Machine-learning estimates for possibly hypothetical materials (not simulated directly):

We ran ML-r²SCAN with HSE06 band edges on a vanadium-for-aluminum substitution in aluminum(III) oxide [No. 12] (remark: further charges may be stable) and found that its transition level above valence band (+1/0) is 2.41 eV. When ZrPo$_{3}$O$_{8}$ [No. 206] is calculated with ML-HSE, the formation energy is -1.55 eV per atom. We ran ML-r²SCAN on a (10$\bar{1}$) slab of BeAlSnN$_{3}$ [No. 4] and found that its surface energy is 1.82 J/m². When La$_{4}$InNiGe$_{4}$Pt [No. 25] is calculated with ML-r²SCAN, the formation energy is -0.93 eV per atom. We ran ML-r²SCAN+rVV10 on La$_{3}$Sb$_{4}$Te$_{2}$P$_{15}$ [No. 5] and found that its shear modulus is 26.9 GPa. We ran ML-r²SCAN on LaPd$_{2}$BiSb [No. 129] and found that its formation energy is -0.85 eV per atom. We ran ML-HSE06+SOC on In0.875Al0.125As/AlAs on GaAs(001) (remark: this method failed a lab check) and found that its electron barrier from the first layer into the second is 0.57 eV. We ran ML-r²SCAN with HSE06 band edges on a sulfur-for-bromine substitution in SrBiO$_{2}$Br [No. 63] (remark: further charges may be stable) and found that its transition level above valence band (0/-1) is 1.19 eV. We ran ML-r²SCAN+rVV10 on amorphous Si69B16Ca15 oxynitride with 37% N (remark: a learned potential made the glass) and found that its density is 2.59 g/cm³. We ran ML-r²SCAN+rVV10 on amorphous indium gallium tin silicon oxide (Ga/(In+Ga+Sn+Si) = 0.27, Sn/(In+Ga+Sn+Si) = 0.14, Si/(In+Ga+Sn+Si) = 0.12) (remark: a learned potential made the glass) and found that its Young's modulus is 107 GPa. When Hf$_{2}$GeZrO$_{8}$ [No. 12] is calculated with ML-r²SCAN, the formation energy is -3.24 eV per atom. When the In$_{0.9375}$Al$_{0.0625}$As$_{0.875}$Sb$_{0.125}$/In$_{0.6875}$Ga$_{0.3125}$As$_{0.6875}$P$_{0.3125}$ heterojunction (substrate: InAs(001)) is calculated with ML-HSE06+SOC (remark: this method failed a lab check), the electron barrier from the first layer into the second is 0.07 eV.